Predictions of a model fitted to DFT (not first-principles results):

| crystal | symmetry | method | result |
|---|---|---|---|
| Mn2Cr2AgIr | Cm, no. 8 | ML-r²SCAN | cohesive energy with spin-orbit coupling 3.90 eV/atom |
| C7H9ClN4O2 | P-1, no. 2 | ML-r2SCAN+rVV10 | predicted gap slope with log volume 1.19 eV |
| La8Ge5S | I-4, no. 82 | ML-r²SCAN | lowest plasma frequency 1.36 eV |
| Ba2YAlSe5 | Cmc21, no. 36 | ML-r2SCAN+rVV10 and r2SCAN | largest longitudinal d 3.8 pC/N |